Estimates, from a fitted model

# ML-estimated polycrystalline bulk modulus [GPa]; ML-estimated formation energy [eV/atom]
KRu2As2, 44 -0.45
Er5S7, 80 -2.34
NiIF, 28 -1.21
Be4Ge2O7(ONa)2, 80 -2.56
Sr2Sn7O16, 160 -2.20
Zn2Si3O8, 170 -2.74
Ga0.9B0.1N, 210 -0.73
CoClH, 23 -0.59
FeCaAsCl, 52 -1.31
KTa(SiO3)3 [P-6c2], 78 -3.04
Ba2ZrTiSe2O10, 59 -2.60
Ta3NbSn2C2 [P3m1], 200 -0.49
Zr3W3N, 210 -0.55
Ir0.7Cr0.3O2, 290 -1.18
Ca4BiPO, 57 -1.76
Zn9Mo4W5S30, 43 -0.77
Cu4As, 110 0.00
Rb5InTe4, 14 -1.07
CuSnS3 [Pmma, orthorhombic], 36 -0.45
LaAl5Co, 90 -0.46
Ca2NiMoO6, 150 -2.51
BaNiO6Si2, 80 -2.86
RbOs2As2, 53 -0.22
MgV2(NO5)2 [Fdd2, orthorhombic], 37 -1.54